Estimated by a model fitted to DFT

compound	functional	remark	result
α-Ga (111)/hexagonal Co (0001)	ML-r2SCAN+rVV10	-	work per unit area to separate the interface into two free surfaces 3.22 J/m²
monoclinic Lu2WO6 (001)/rhombohedral BaTiF6 (10-10)	ML-r2SCAN+rVV10	-	work per unit area to separate the interface into two free surfaces 0.83 J/m²
cubic RuAl (111)/hexagonal Hf (10-11)	ML-r2SCAN+rVV10	-	work per unit area to separate the interface into two free surfaces 5.42 J/m²
cubic LaPb3 (110)/tetragonal PrOI (001)	ML-r2SCAN+rVV10	this method failed a lab check: work of separation	work per unit area to separate the interface into two free surfaces 0.32 J/m²
orthorhombic Ru5Si3 (010)/cubic ZrB12 (100)	ML-r2SCAN+rVV10	-	work per unit area to separate the interface into two free surfaces 4.58 J/m²
cubic ZrOS (100)/orthorhombic SrHfO3 (101)	ML-r2SCAN+rVV10	-	work per unit area to separate the interface into two free surfaces 2.3 J/m²
ε-Ni3N (0001)/antifluorite Na2O (111)	ML-r2SCAN+rVV10	this method failed a lab check: work of separation	work per unit area to separate the interface into two free surfaces 0.78 J/m²
face-centered cubic Al (110)/cubic YZn (110)	ML-r2SCAN+rVV10	-	work per unit area to separate the interface into two free surfaces 2.3 J/m²
I4/m Ta4N5(100) on Cmcm BaZnOS(110)	ML-r2SCAN+rVV10	this method failed a lab check: work of separation	work per unit area to separate the interface into two free surfaces 2.24 J/m²
tetragonal V3B2 (100)/hexagonal Re (10-10)	ML-r2SCAN+rVV10	-	work per unit area to separate the interface into two free surfaces 5.58 J/m²
ZnTiO3 (0001)/Ti (0001) interface	ML-r2SCAN+rVV10	this method failed a lab check: a work of adhesion's change between two substrates	reversible work per unit area to separate the interface into two free surfaces 2.41 J/m²
rutile-type SiO2 (100)/Ni (001) interface	ML-r2SCAN+rVV10	this method failed a lab check: a work of adhesion's change between two substrates	reversible work per unit area to separate the interface into two free surfaces 0.75 J/m²
γ-Ni (110)/tetragonal K2HgO2 (001)	ML-r2SCAN+rVV10	this method failed a lab check: work of separation	work per unit area to separate the interface into two free surfaces 0.42 J/m²
ε-Ni3N (11-21)/tetragonal YSi2 (001)	ML-r2SCAN+rVV10	-	work per unit area to separate the interface into two free surfaces 3.52 J/m²
NaCl-type LiI (111)/rhombohedral KSmS2 (10-11)	ML-r2SCAN+rVV10	-	work per unit area to separate the interface into two free surfaces 0.53 J/m²
CsCl-type TbMg (100)/TiAl3-type NbGa3 (101)	ML-r2SCAN+rVV10	-	work per unit area to separate the interface into two free surfaces 3.02 J/m²
tetragonal Zr2Si (101)/orthorhombic Sr2PdO3 (001)	ML-r2SCAN+rVV10	this method failed a lab check: work of separation	work per unit area to separate the interface into two free surfaces 1.67 J/m²
body-centered cubic Li (110)/cubic YH2 (111)	ML-r2SCAN+rVV10	-	work per unit area to separate the interface into two free surfaces 0.9 J/m²
B2 NdCd (110)/hexagonal Ti (10-11)	ML-r2SCAN+rVV10	-	work per unit area to separate the interface into two free surfaces 2.8 J/m²
hexagonal ScB2 (0001)/orthorhombic ZrTe5 (010)	ML-r2SCAN+rVV10	-	work per unit area to separate the interface into two free surfaces 1.85 J/m²
P42/mnm MoO2(101) on Fddd TiGe2(010)	ML-r2SCAN+rVV10	-	work per unit area to separate the interface into two free surfaces 2.01 J/m²
cubic PtSn2 (110)/cubic AlAs (110)	ML-r2SCAN+rVV10	this method failed a lab check: work of separation	work per unit area to separate the interface into two free surfaces 0.86 J/m²
cubic NaCl (110)/orthorhombic Sb2Se3 (100)	ML-r2SCAN+rVV10	-	work per unit area to separate the interface into two free surfaces 0.26 J/m²
cubic YZn (100)/tetragonal Ta2Ni (211)	ML-r2SCAN+rVV10	-	work per unit area to separate the interface into two free surfaces 3.65 J/m²
cubic MgAg (100)/cubic CoSi2 (110)	ML-r2SCAN+rVV10	-	work per unit area to separate the interface into two free surfaces 2.25 J/m²
hcp Er (10-10)/cubic SrHg (110)	ML-r2SCAN+rVV10	-	work per unit area to separate the interface into two free surfaces 1.61 J/m²
tetragonal TiAlN2 (001) [rock salt (100)]/tetragonal CoGa3 (001)	ML-r2SCAN+rVV10	-	work per unit area to separate the interface into two free surfaces 2.49 J/m²
orthorhombic CrB (010)/rhombohedral MgCN2 (11-20)	ML-r2SCAN+rVV10	this method failed a lab check: work of separation	work per unit area to separate the interface into two free surfaces 1.52 J/m²
P6222 TaGe2(10-10) on Pm-3m PrCd(110)	ML-r2SCAN+rVV10	-	work per unit area to separate the interface into two free surfaces 2.52 J/m²
P63/mmc Ti3Al(10-10) on P63/mmc MoSe2(0001)	ML-r2SCAN+rVV10	this method failed a lab check: work of separation	work per unit area to separate the interface into two free surfaces 1.59 J/m²
I41md TaAs(103) on P21212 Pd7Se4(010)	ML-r2SCAN+rVV10	-	work per unit area to separate the interface into two free surfaces 2.08 J/m²
cubic antiperovskite Sr3BiN (100)/α-B6O (01-12)	ML-r2SCAN+rVV10	-	work per unit area to separate the interface into two free surfaces 1.92 J/m²